Neural-network predictions for possibly hypothetical materials (not calculations).

At the ML-r²SCAN level, a-Fe0.48Ta0.34P0.18 (remark: a learned potential made the glass) shows a mass per unit volume of 11.40 g/cm³.

According to ML-r2SCAN+U, AlCoBe3LaO7(01-1) (space group P-1) (from the bulk band edges) has an ionization energy of 5.43 eV.

At the ML-r2SCAN+rVV10 level, Cu2CTe3(22-1) (space group P1) shows a work function φ of 4.87 eV.

At the ML-r2SCAN+rVV10 with HSE06 band edges level, TiAl(101) on KTaO3(110) (cubic perovskite structure) shows an E_c − E_F at the interface of -0.46 eV.

According to ML-r²SCAN, Ti5Pd4Pt (space group P4/mmm) has a ρ(300 K) of 23.4 micro-ohm cm.

At the ML-r²SCAN level, AgNa4F5 (space group Cm) shows an effective hole mass of 5.9 m₀.

At the ML-r²SCAN level, the (10-12) surface of Co3NiSb4 (space group P63/mmc) shows a work function φ of 4.64 eV.

According to ML-r2SCAN with HSE06 band edges, WIr on top of SiGe (110) (remark: this method failed a lab check) has an E_c − E_F at the interface of 0.73 eV.

According to ML-r2SCAN+rVV10, the neutral V_S defect in Zr2TiS6 (space group P-31m) (sulfur chemical potential at its upper limit) has an energy of formation of 2.77 eV.

At the ML-r²SCAN level, CuGa2O4 (space group I41/amd) shows an effective hole mass of 2.90 m₀.

According to ML-r²SCAN, Rh5Sr2SiC2 (space group P4/mbm) has a plasma energy ħω_p of 3.05 eV.

At the ML-r2SCAN+rVV10 level, B2 PrMg (110) deposited on rhombohedral GeSb2Te4 (0001) (remark: this method failed a lab check) shows a W_sep of 1.55 J m-2.

At the ML-r²SCAN level, BaCaGe (space group Pnma) shows an ε_elec from r2SCAN of 14.3.

At the ML-r²SCAN level, the neutral V_Mn defect in Al5CoMn4 (space group P4/mmm) (manganese chemical potential at its upper limit) shows an energy of formation of 1.20 eV.

According to ML-PBEsol, Bi3Pd5Sc2(11-1) (space group Pc) has a surface energy σ of 0.95 J m-2.

According to ML-r2SCAN+rVV10, 1L BiOI/Td-WTe2 has an unrelaxed interfacial cleavage energy of 0.21 J m-2.

According to ML-r²SCAN, Au5InSi (space group P4/mmm) has an elastic shear modulus of 22.7 GPa.

According to ML-r2SCAN+rVV10, monolayer Sb2Te3 on Pb(100) has an unrelaxed interfacial cleavage energy of 0.40 J m-2.

According to ML-r2SCAN+D3, amorphous W15Si15Te58Ga12 (remark: a learned potential made the glass) has a predicted band gap (tail states excluded) of 1.29 eV.

According to ML-r²SCAN, MoFe2O6 (space group P4_2/mnm) has a Tr(κ_L)/3 of the isotopically pure material at 300 K (BTE, r2SCAN functional) of 5.1 W/m-K.

According to ML-r2SCAN with HSE06 band edges, Ta2Se on top of ZnO (0001) (remark: this method failed a lab check) has an E_c − E_F at the interface of -0.68 eV.

According to ML-HSE06, PtScLiGe (space group F-43m) has a predicted energy gap of 1.32 eV.

At the ML-r²SCAN level, MoHfC2 (space group R-3m) (remark: without LO-TO splitting) shows a top zone-centre optical mode of 689 cm^-1.

At the ML model of the study of adsorption in HSE06 (starting from r2SCAN's structures) level, ThGeSe3(001) (space group P2_1/m) shows a HSE06-calculated oxygen adsorption energy ΔE_O of 1.23 eV.

At the ML-r2SCAN+rVV10 with HSE06 band edges level, the rutile IrO2 (101)/γ-Bi2MoO6 (100) contact (remark: this method failed a lab check) shows an E_c − E_F at the interface of 0.71 eV.

According to ML-r²SCAN, Ga9ON7 (space group P3m1) has an elastic shear modulus of 82 GPa.

At the ML-r²SCAN level, OsRuSi3 (space group P2_1) shows a direction-averaged coefficient of linear thermal expansion (CLTE) at 300 K of 6.0 ppm/K.

According to ML-r2SCAN+U, Tl2RbSF6 (space group P-1) has a predicted energy gap of 2.96 eV.

At the ML-r2SCAN with hybrid band edges level, the a-Si0.8La0.2O1.9/1L WSe2 interface (remark: a learned potential made the glass; this method failed a lab check) shows a conduction band discontinuity ΔE_c (positive if higher in the insulator) of 2.17 eV.

At the ML model of a dielectric-dependent hybrid+SOC level, NaNbO3/PbTiO3 on LaAl0.75Y0.25O3(001) (remark: this method failed a lab check) shows a valence band discontinuity ΔE_v (positive if higher in the first layer) of -1.42 eV.

According to ML-r2SCAN+U+rVV10, Mg(NH3)2C2O4 (space group C2/c) (remark: without LO-TO splitting) has a top zone-centre optical mode of 3508 cm^-1.

According to ML-r2SCAN+rVV10, cubic BaMoO3 (100) deposited on orthorhombic Ba5Sb4 (100) (remark: this method failed a lab check) has a W_sep of 1.23 J m-2.